Approximate values: calculated results with some random noise added.

Next is a zirconium-for-aluminum substitution next to a chlorine-for-oxygen substitution in sapphire (Al<sub>2</sub>O<sub>3</sub>), where approximate HSE06 puts the pairing energy (> 0 is attractive) for neutral defects at about 2.0 eV.
What does approximate r2SCAN give for the GB segregation free energy of the Au host with Nb solute at T = 500 K? -0.26 eV.
In the approximate r2SCAN description of a magnesium-site vacancy next to a fluorine-for-oxygen substitution in rock-salt MgO, the (+/0) defect level above the top of the valence band is about -0.3 eV.
The approximate HSE06 (+/0) defect level below the bottom of the conduction band for a magnesium-for-gallium substitution next to a fluorine-for-oxygen substitution in beta-Ga<sub>2</sub>O<sub>3</sub> is 3.22 eV.
The approximate r2SCAN+rVV10 with HSE06 band edges value of the valence-band edge of Mo<sub>0.25</sub>W<sub>0.75</sub>Te<sub>2</sub> above that of PtTe<sub>2</sub> for monolayer PtTe<sub>2</sub> stacked on monolayer W<sub>0.75</sub>Mo<sub>0.25</sub>Te<sub>2</sub> (remark: this method failed a lab check: barrier for holes) is about -0.62 eV.
Modelling the interface of Ga<sub>0.75</sub>Al<sub>0.25</sub>Sb with InSb<sub>0.3125</sub>P<sub>0.6875</sub> on GaSb(001) with approximate HSE06 + spin-orbit coupling, one finds that the valence-band edge of Al<sub>0.25</sub>Ga<sub>0.75</sub>Sb above that of InP<sub>0.6875</sub>Sb<sub>0.3125</sub> is 0.40 eV.
In approximate HSE06, the partition energy in In<sub>0.5</sub>Al<sub>0.5</sub>As relative to InP associated with Al- or In-site Ga at the In<sub>0.5</sub>Al<sub>0.5</sub>As-on-InP(001) interface (1.43 x 10^14 cm^-2) is -0.05 eV.
Density functional theory with approximate r2SCAN puts the lowest energy found relative to the nearest-neighbour configuration for defects 4.37 Å apart in charge state +2 for Zr on Al's site next to Zr on Al's site in wurtzite AlN (P63mc) at -0.25 eV.
We report the approximate r2SCAN migration barrier for 3D diffusion for interstitial tin (Sn<sub>i</sub>) diffusion in rhombohedral LaAlO<sub>3</sub> (R-3c, No. 167, rhombohedral, charge state 0) (remark: r2SCAN's barrier changed by -0.60 eV from the smaller supercell to the larger, so it may not be converged in the cell's size) as about 2.5 eV.
The short answer is that the approximate HSE06 pairing energy (> 0 is attractive) for neutral defects for a titanium-for-hafnium substitution next to a lutetium-for-hafnium substitution in monoclinic HfO<sub>2</sub> (P2<sub>1</sub>/c, No. 14) is about 0.0 eV.
The approximate HSE06 data give the migration barrier for 3D diffusion for interstitial magnesium (Mg<sub>i</sub>) diffusion in cubic BAs (F-43m, No. 216, zinc-blende, charge state +2) as 2.19 eV.
If you need the metastable (-/2-) defect level above the top of the valence band for a copper interstitial defect next to a strontium-for-hafnium substitution in monoclinic HfO<sub>2</sub>, approximate HSE06 gives about 5.11 eV.
The short answer is that the approximate r2SCAN pairing energy (> 0 is attractive) for Ta<sub>Hf</sub><sup>•</sup> + H<sub>i</sub>′ ⇌ (Ta<sub>Hf</sub>-H<sub>i</sub>)<sup>×</sup> for a hydrogen interstitial defect next to a tantalum-for-hafnium substitution in orthorhombic HfO<sub>2</sub> (Pca2<sub>1</sub>, No. 29) is 0.5 eV.
We report the approximate HSE06 pairing energy (> 0 is attractive) for neutral defects for a lanthanum-for-aluminum substitution next to a lanthanum-for-aluminum substitution in sapphire (Al<sub>2</sub>O<sub>3</sub>) as about 0.2 eV.
Property: pairing energy (> 0 is attractive) for As<sub>C</sub><sup>•</sup> + B<sub>C</sub>′ ⇌ (As<sub>C</sub>-B<sub>C</sub>)<sup>×</sup>; system: a substitutional boron dopant next to a substitutional arsenic dopant in cubic C (Fd-3m, No. 227); approximate HSE06 value: 0.37 eV.
The approximate r2SCAN functional places the formation energy ΔE<sub>f</sub> per vacancy for Zr migration by the vacancy mechanism in Mo (Im-3m, bcc, on Mo's site, paired with a vacancy of Mo) at about 3.58 eV.
